Within ML-r2SCAN+rVV10, the (001) surface of Sc3In4W10N14 (space group I-42m) is found to have a work function of 3.8 eV.